A fitted model's guesses for real and hypothetical materials (not simulated directly)

Task: estimate the ML-r²SCAN result for triclinic Rb₂InCl₂F₁₁ (P1).
Answer: CBM effective mass 8 m_0

Q: What does ML-r²SCAN give for RbTlBiF6 (P21/c)?
A: The CBM effective mass is 4 m_0.